These notes report only estimates from a machine-learned model of what the named methods would give, not calculations or measurements. Some random noise has been added.

Entry for a complex of a C interstitial and a Ti interstitial (C_i–Ti_i) in α-germanium: estimated hybrid DFT (HSE06) binding energy (positive if they attract) (between neutral defects) = 2.2 eV.
Turning to a pair made of a substitutional Zn atom and a substitutional Mg atom in silicon-I, the estimated hybrid DFT (HSE06) binding energy (positive if they attract) (between neutral defects) amounts to about 1.52 eV.
The entry for a pair made of a substitutional Mo atom and a substitutional Ti atom in diamond-cubic germanium (Fd-3m, no. 227) records the estimated hybrid DFT (HSE06) binding energy (positive if they attract) (between neutral defects) as 0.8 eV.
The table lists the estimated hybrid DFT (HSE06) E_bind (> 0 is attractive) for neutral pair from neutral constituents for Cl on Si's site next to Pd on Si's site in diamond cubic Si (Fd-3m) as 2.1 eV.
For reference, the estimated hybrid DFT (HSE06) binding energy (positive if they attract) (between neutral defects) for an As_Si-Sb_Ge pair in zinc-blende SiGe (No. 216, an ordered alloy) is 0.23 eV.
Our estimated hybrid DFT (HSE06) estimate of the binding energy (positive if they attract) (between neutral defects) for H on Si's site next to interstitial Ag in zinc-blende SiGe (F-43m, an ordered alloy) is about 2.7 eV.
In estimated hybrid DFT (HSE06), the binding energy (positive if they attract) (between neutral defects) associated with a defect pair of an indium substitutional on silicon and interstitial iron in zinc-blende Si₀.₅Ge₀.₅ (alloy in an ordered configuration) is 1.1 eV.
Estimated hybrid DFT (HSE06) association energy for neutral defects (> 0 is attractive) for a defect pair of interstitial Sc and a substitutional Mn atom in silicon-I: about 1.9 eV.
